The P_S defect in rhombohedral ordered Hf0.75Zr0.25S2 (space group R-3m) (under the most favorable growth conditions for the defect) was studied in ML-r2SCAN+rVV10 with HSE06 band edges (remark: further charges may be stable), where its formation energy with the Fermi level at midgap equals 1.78 eV.
Within ML-r2SCAN+rVV10 with HSE06 band edges, a substitutional Er impurity at the In site in ordered In<sub>0.875</sub>Al<sub>0.125</sub>P (space group No. 216) (in the growth that favours it most) (remark: further charges may be stable) is found to have a formation energy with the Fermi level at midgap of 1.66 eV.
Interstitial Ag in Ag2CdGeTe2Se2 (space group C2) was studied in an ML model of the study of a defect (r2SCAN+rVV10, against HSE06's band edges) (remark: further charges may be stable), where its E_form (mid-gap Fermi level, growth conditions favoring the defect) equals 0.58 eV.
Within ML-r2SCAN with HSE06 band edges, Te vacancy in Ag2Al2TeSe3 (space group C2) (in the growth that favours it most) (remark: further charges may be stable) is found to have a formation energy with the Fermi level at midgap of 2.35 eV.
Within ML-r2SCAN with HSE06 band edges, Nb on P's site in CdP2 (space group Pna21) (in the growth that favours it most) (remark: further charges may be stable) is found to have a formation energy with the Fermi level at midgap of 4.09 eV.
Within ML-r2SCAN with HSE06 band edges, the F_S defect in cubic MgS (space group Fm-3m) (under the most favorable growth conditions for the defect) (remark: further charges may be stable) is found to have a formation energy with the Fermi level at midgap of 0.24 eV.
Within ML-r2SCAN with HSE06 band edges, the S_F defect in orthorhombic SrVO5SeF (space group Pbca) (under the most favorable growth conditions for the defect) (remark: further charges may be stable) is found to have a formation energy with the Fermi level at midgap of 5.32 eV.
Within an ML model of the study of a defect (r2SCAN+rVV10, against HSE06's band edges), the C_S defect in tetragonal Sn2Y4K2S11 (space group P4/ncc) (remark: further charges may be stable) is found to have an E_form (mid-gap Fermi level, growth conditions favoring the defect) of 4.19 eV.